Task: estimate the ML-r2SCAN result for non-crystalline Co0.74Ni0.17Si0.09 (remark: a learned potential made the glass).
Answer: density 8.51 g/cm³

Task: estimate the ML-r2SCAN+rVV10 result for Li14Ge14TeRu8S36 in P21/c.
Answer: formation energy -0.79 eV per atom

Task: estimate the ML-r2SCAN with HSE06 band edges result for RuO2/diamond(110) (remark: this method failed a lab check).
Answer: electron barrier 3.78 eV

Q: What does ML-HSE06 give for C6H14N2O2Si in P-1?
A: The formation energy is -0.39 eV per atom.

Task: estimate the ML-r2SCAN+rVV10 with HSE06 band edges result for ML SnSe/PdBi2 (remark: this method failed a lab check).
Answer: electron barrier 0.60 eV

Task: estimate the ML-r2SCAN+rVV10 result for P6/mmm MgB2(10-10) on Pmn21 Rb3AsS4(010) (remark: this method failed a lab check).
Answer: work of separation 0.92 J/m²

Q: What does ML-r2SCAN give for amorphous Si74Y26 oxynitride with 33% N (remark: a learned potential made the glass)?
A: The estimated gap with tail states is 3.62 eV.

Q: What does ML-r2SCAN give for Ga1 K1 O6 S2 in Pnma (remark: without LO-TO splitting)?
A: The highest zone-center phonon is 1126 cm⁻¹.

Q: What does ML-HSE06 with spin–orbit coupling give for the junction between InxGa1−xAs (x = 0.25) and In0.1875Ga0.8125As0.9375Sb0.0625, coherently strained to (001)-oriented In0.25Ga0.75As (remark: this method failed a lab check)?
A: The electron barrier from the first layer into the second is 0.03 eV.

Task: estimate the ML-r2SCAN result for Cu1 Fe2 Rh4 Y1 in P4/mmm.
Answer: estimated band gap 0.00 eV

Task: estimate the ML model of a dielectric-dependent hybrid with spin–orbit coupling result for KTaO3/CaTiO3 on Sr0.5Ca0.5TiO3(001) (remark: this method failed a lab check).
Answer: electron barrier from the first layer into the second 0.28 eV

Q: What does ML-r2SCAN give for ErAs/c-BN(001)?
A: The interface energy is 4.00 J/m².

Q: What does ML-r2SCAN+rVV10 give for V(110)/wolframite-structured MgWO4(010) (remark: this method failed a lab check)?
A: The work of separation is 1.92 J/m².

Q: What does ML-r2SCAN+rVV10 give for Pd(001)/rutile-structured MgF2(101) (remark: this method failed a lab check)?
A: The work of separation is 0.63 J/m².

Task: estimate the ML-r2SCAN result for non-crystalline Fe0.56Ni0.23Ga0.14Ta0.07 (remark: a learned potential made the glass).
Answer: density 8.99 g/cm³

Q: What does ML-r2SCAN+rVV10 give for P63/mmc WB2(0001) on Ia-3 Dy2O3(110) (remark: this method failed a lab check)?
A: The work of separation is 1.78 J/m².